Learned estimates of DFT results for real and hypothetical materials (not calculations)

With ML-r2SCAN with HSE06 band edges, we obtain for Nb on O's site in YCuO2 (R-3m) (remark: further charges may be stable) a transition level above valence band (+1/0) of 1.54 eV.

With ML-HSE, we obtain for Sr_Cr in SrCr₂O₄ (Pnma, no. 62) (remark: further charges may be stable) a transition level above valence band (+1/0) of 0.28 eV.

With ML-HSE, we obtain for Ge_Al in Ba₂SrAl₂As₄ (C2/m, no. 12) (remark: further charges may be stable) a transition level above valence band (+1/0) of 0.60 eV.

With ML-r2SCAN+rVV10 with HSE06 band edges, we obtain for F_S in HfS₃ (P2₁/m, no. 11) (remark: further charges may be stable) a transition level above valence band (+1/0) of 1.86 eV.

Calculations on Hᵢ in Y₂Hf₆Mo₃Se₂₀S (P-1, no. 2) with ML-DD-RSH-CAM (remark: further charges may be stable) yield a transition level above valence band (+1/0) of 0.95 eV.

Calculations on Cu_S in Ag₇BiCu₈Al₁₆S₃₂ (Cmm2, no. 35) with ML-r2SCAN+rVV10 with HSE06 band edges (remark: further charges may be stable) yield a transition level above valence band (+1/0) of 0.84 eV.

Calculations on Li on Mg's site in Mg2SbN3 (Cmc21) with ML-DD-RSH-CAM (remark: further charges may be stable) yield a transition level above valence band (+1/0) of 0.84 eV.

Calculations on Cdᵢ in CdBeS₂ (I-42d, no. 122) with ML-HSE (remark: further charges may be stable) yield a transition level above valence band (+1/0) of 2.78 eV.

With ML-r2SCAN+rVV10 with HSE06 band edges, we obtain for Hgᵢ in Hg₃ZnS₄ (P-43m, no. 215) (remark: further charges may be stable) a transition level above valence band (+1/0) of 1.04 eV.

With ML-HSE, we obtain for N_Si in Ca₂Si (Pnma, no. 62) (remark: further charges may be stable) a transition level above valence band (+1/0) of 0.47 eV.

With ML-r2SCAN with HSE06 band edges, we obtain for S_O in Ca₂PdO₄ (Pbam, no. 55) (remark: further charges may be stable) a transition level above valence band (+1/0) of 0.71 eV.

With ML-HSE, we obtain for Ba_Mg in Mg₃MoN₄ (Pmn2₁, no. 31) (remark: further charges may be stable) a transition level above valence band (+1/0) of 0.55 eV.

Calculations on P on C's site in C10H14MnO9 (P-1) with ML-HSE (remark: further charges may be stable) yield a transition level above valence band (+1/0) of 1.33 eV.

With ML-r2SCAN+rVV10 with HSE06 band edges, we obtain for Va_I in ThTaI₄Cl₅ (P-1, no. 2) (remark: further charges may be stable) a transition level above valence band (+1/0) of 1.60 eV.

With ML-HSE, we obtain for O_Bi in Ti₂Co₂AlBi (I-42d, no. 122) (remark: further charges may be stable) a transition level above valence band (+1/0) of 0.44 eV.

With ML-HSE, we obtain for Se_N in Hf₂(CN₂)N₂ (P-3m1, no. 164) (remark: further charges may be stable) a transition level above valence band (+1/0) of 2.47 eV.

Calculations on interstitial Li in MgCdO2 (Cm) with ML-DD-RSH-CAM (remark: further charges may be stable) yield a transition level above valence band (+1/0) of 3.69 eV.

With ML-r2SCAN with HSE06 band edges, we obtain for Va_As in Al₂AsP (R3m, no. 160) (remark: further charges may be stable) a transition level above valence band (+1/0) of 1.30 eV.

With ML-HSE, we obtain for I_O in In₂O₃ (Ia-3, no. 206) (remark: further charges may be stable) a transition level above valence band (+1/0) of 2.62 eV.

With ML-r2SCAN with HSE06 band edges, we obtain for Sb on Sn's site in Mg10Si4Sn6As15P5 (C2) (remark: further charges may be stable) a transition level above valence band (+1/0) of 1.38 eV.

With ML-DD-RSH-CAM, we obtain for O_As in MgAs₄ (P4₁2₁2, no. 92) (remark: further charges may be stable) a transition level above valence band (+1/0) of 0.33 eV.

With ML-HSE, we obtain for O vacancy in Ag2Nb4O11 (R-3c) (remark: further charges may be stable) a transition level above valence band (+1/0) of 2.79 eV.

With ML-r2SCAN with HSE06 band edges, we obtain for Pb on Zn's site in Zn2Cd2Hg5Pb2Se11 (P2) (remark: further charges may be stable) a transition level above valence band (+1/0) of 0.18 eV.

Calculations on In_Cu in TlCuZrS₃ (Cmcm, no. 63) with ML-DD-RSH-CAM (remark: further charges may be stable) yield a transition level above valence band (+1/0) of 1.48 eV.

Calculations on Ni_Cu in LiCuSe (I4/mmm, no. 139) with ML-HSE (remark: further charges may be stable) yield a transition level above valence band (+1/0) of 0.31 eV.

Calculations on O vacancy in C7H10B3FVO12P3 (P-1) with ML-HSE (remark: further charges may be stable) yield a transition level above valence band (+1/0) of 1.70 eV.

With ML-DD-RSH-CAM, we obtain for Zr_Sm in Sm₂(HPO₃)₃·H₂O (P2₁/c, no. 14) (remark: further charges may be stable; 4f levels left out) a transition level above valence band (+1/0) of 6.49 eV.

Calculations on Va_H in C₁₂H₁₂CdCl₂N₂O₂ (P-1, no. 2) with ML-HSE (remark: further charges may be stable) yield a transition level above valence band (+1/0) of 2.34 eV.

Calculations on Si_Al in Cd₅Al₂Te₈ (I-4m2, no. 119) with ML-HSE (remark: further charges may be stable) yield a transition level above valence band (+1/0) of 1.46 eV.

Calculations on I_S in BaS₃ (P-42₁m, no. 113) with ML-DD-RSH-CAM (remark: further charges may be stable) yield a transition level above valence band (+1/0) of 1.16 eV.

Calculations on Hᵢ in Y₂WO₆ (P2₁2₁2₁, no. 19) with ML-r2SCAN with HSE06 band edges (remark: further charges may be stable) yield a transition level above valence band (+1/0) of 3.95 eV.

With ML-HSE, we obtain for Hᵢ in LiNbO₂ (R3m, no. 160) (remark: further charges may be stable) a transition level above valence band (+1/0) of 1.73 eV.